P3121 BaZnO2(0001)/Fm-3m LiF(100) interface by ML-r2SCAN+rVV10 with HSE06 band edges => ΔEv (film relative to the substrate) 3.5 eV